Rough figures, taken from calculations and perturbed at random

hafnon (hafnium silicate), pair made of a Si vacancy defect and an O vacancy defect (Vac_Si–Vac_O) by approximate DFT-HSE06 (remark: the host may rearrange around v_O–v_Si(-4); v_O–v_Si(-4) may not be converged; v_O–v_Si can rearrange into a lower defect; v_Si(-4) may not be converged; v_Si can rearrange into a lower defect) → pair binding energy ((Vac_O-Vac_Si)⁴⁻ formed from Vac_O⁰ + Vac_Si⁴⁻, positive if bound) -0.4 eV
zinc oxide, pair made of Si incorporated on the Zn sublattice and Ag incorporated on the Zn sublattice (Si_Zn–Ag_Zn) by approximate DFT-HSE06 → pair binding energy ((Ag_Zn-Si_Zn)¹⁺ formed from Ag_Zn¹⁻ + Si_Zn²⁺, positive if bound) 1.51 eV
rutile titanium dioxide in No. 136, pair made of an O vacancy defect and Al incorporated on the Ti sublattice (Vac_O–Al_Ti) by approximate DFT-HSE06 (remark: sensitive to the host's soft mode) → (1+/0) defect level above the top of the valence band 3.43 eV
α-quartz silica, pair made of F at an interstitial site and N incorporated on the O sublattice (F_i–N_O) by approximate DFT-HSE06 (remark: N_O–F_i can rearrange into a lower defect; F_i can rearrange into a lower defect) → pair binding energy ((N_O-F_i)⁰ formed from N_O⁰ + F_i⁰, positive if bound) 3.45 eV
α-quartz germanium dioxide, O vacancy defect (Vac_O) by approximate DFT-HSE06 (remark: at or just beyond a band edge in HSE06) → (0/1-) defect level above the top of the valence band 5.27 eV
diamond (carbon), pair made of Si on a lattice site and P on a lattice site (Si_C–P_C) by approximate DFT-HSE06 (remark: the host may rearrange around P_C–Si_C(-3)) → pair binding energy (E_F at the CBM, positive if bound) -0.58 eV
HfO2 in Pca21, Si on Hf's site next to Ta on Hf's site by approximate DFT-HSE06 → pair binding energy ((Si_Hf-Ta_Hf)²⁻ formed from Si_Hf²⁻ + Ta_Hf⁰, positive if bound) 0.6 eV
4H-silicon carbide, pair made of a C vacancy defect and N incorporated on the C sublattice (Vac_C–N_C) by approximate DFT-HSE06 → pair binding energy ((N_C-Vac_C)¹⁻ formed from N_C¹⁺ + Vac_C²⁻, positive if bound) 1.32 eV
garnet YAG in No. 230, migration of the Li interstitial, +1 charge state by approximate DFT-HSE06 → migration barrier for 3D diffusion 0.38 eV
monoclinic zirconia, pair made of Mg incorporated on the Zr sublattice and Cl incorporated on the O sublattice (Mg_Zr–Cl_O) by approximate DFT-HSE06 (remark: the host may rearrange around Cl_O–Mg_Zr(+1)) → pair binding energy ((Cl_O-Mg_Zr)¹⁺ formed from Cl_O¹⁺ + Mg_Zr⁰, positive if bound) 1.21 eV
aluminum nitride, pair made of Y incorporated on the Al sublattice and Y incorporated on the Al sublattice (Y_Al–Y_Al) by approximate DFT-HSE06 → pair binding energy ((Y_Al-Y_Al)¹⁺ formed from Y_Al⁰ + Y_Al¹⁺, positive if bound) -0.27 eV
zinc-blende boron nitride in No. 216, diffusion of the As_N-Vac_N complex, +1 charge state by approximate DFT-r2SCAN → migration barrier for 3D diffusion 6.27 eV
antiferrodistortive strontium titanate, pair made of Na incorporated on the Sr sublattice and Al incorporated on the Ti sublattice (Na_Sr–Al_Ti) by approximate DFT-HSE06 (remark: sensitive to the host's soft mode; the perfect host can distort, which the reference lacks; the host may rearrange around Al_Ti–Na_Sr(0)) → pair binding energy (neutral defects, positive if bound) 0.06 eV
corundum alumina in No. 167, diffusion of the Si_Al-Vac_Al complex, -2 charge state by approximate DFT-HSE06 → migration barrier within the (0 0 1) plane 2.69 eV
IGZO in No. 10, pair made of an In vacancy defect and Li incorporated on the Zn sublattice (Vac_In–Li_Zn), an ordered alloy by approximate DFT-HSE06 (remark: Li_Zn–v_In(0) can rearrange into a lower defect; the host may rearrange around Li_Zn–v_In(0); Li_Zn–v_In can rearrange into a lower defect; the host may rearrange around v_In(0)) → pair binding energy ((Li_Zn-Vac_In)⁰ formed from Li_Zn⁰ + Vac_In⁰, positive if bound) 1.21 eV
silicon, pair made of Sn on a lattice site and C on a lattice site (Sn_Si–C_Si) by approximate DFT-HSE06 → pair binding energy (E_F at midgap, positive if bound) 0.21 eV
bixbyite In2O3 in Ia-3, Al on In's site next to N on O's site by approximate DFT-HSE06 → (0/1-) defect level above the top of the valence band 2.68 eV
HZO in No. 7, Ta incorporated on the Hf sublattice (Ta_Hf), an ordered alloy by approximate DFT-HSE06 → (1+/0) defect level above the top of the valence band 4.4 eV
gallium nitride, pair made of H at an interstitial site and a N vacancy defect (H_i–Vac_N) by approximate DFT-HSE06 (remark: the atom fills the vacancy) → (2+/0) defect level above the top of the valence band 2.31 eV
niobium, diffusion of the Cr_Nb-Vac_Nb complex by approximate DFT-r2SCAN → migration barrier for 3D diffusion 0.41 eV
hexagonal La2O3 in P-3m1, Hf on La's site next to a vacancy of O by approximate DFT-HSE06 → (3+/2+) defect level below the bottom of the conduction band 0.66 eV
gallium antimonide, migration of the Mn interstitial, +1 charge state, unpaired electrons: 4 by approximate DFT-HSE06 → migration barrier for 3D diffusion 0.39 eV
germanium, pair made of S on a lattice site and P on a lattice site (S_Ge–P_Ge) by approximate DFT-HSE06 → pair binding energy (E_F at midgap, positive if bound) 0.95 eV
alpha-calcium fluoride, pair made of a Ca vacancy defect and Na incorporated on the Ca sublattice (Vac_Ca–Na_Ca) by approximate DFT-HSE06 (remark: the host may rearrange around Na_Ca–v_Ca(0); the host may rearrange around v_Ca(0)) → pair binding energy (neutral defects, positive if bound) 0.48 eV
bulk 2H-tungsten diselenide in No. 194, migration of the Ru interstitial, neutral, unpaired electrons: 2 by approximate DFT-r2SCAN → migration barrier within the (0 0 1) plane 0.42 eV
indium phosphide, pair made of a P vacancy defect and Mg incorporated on the In sublattice (Vac_P–Mg_In) by approximate DFT-HSE06 → pair binding energy (E_F at the CBM, positive if bound) 0.41 eV
cadmium telluride, pair made of H at an interstitial site and In incorporated on the Cd sublattice (H_i–In_Cd) by approximate DFT-HSE06 → (2+/0) defect level above the top of the valence band 0.42 eV
zinc-blende ZnS in No. 216, migration of the Sn interstitial, +2 charge state by approximate DFT-r2SCAN (remark: In r2SCAN a form with the displaced host atom further from the guest, or the host further rearranged, lies up to 0.2 eV below the lowest compact form) → migration barrier for 3D diffusion 0.51 eV
magnesium oxide, pair made of F incorporated on the O sublattice and B incorporated on the Mg sublattice (F_O–B_Mg) by approximate DFT-HSE06 (remark: B_Mg–F_O can rearrange into a lower defect) → (1+/0) defect level above the top of the valence band 5.25 eV
hcp titanium in No. 194, diffusion of the Mo_Ti-Vac_Ti complex by approximate DFT-r2SCAN → migration barrier for 3D diffusion 0.1 eV
cubic scandium oxide in No. 206, pair made of F incorporated on the O sublattice and F incorporated on the O sublattice (F_O–F_O) by approximate DFT-HSE06 → (2+/0) defect level above the top of the valence band 5.76 eV
rhombohedral lanthanum aluminate in No. 167, migration of the Zr interstitial, +2 charge state, unpaired electrons: 2 by approximate DFT-r2SCAN (remark: In HSE06 the form with 0 unpaired electrons is 0.20 eV lower, and its own barrier is 2.22 eV) → migration barrier for 3D diffusion 1.24 eV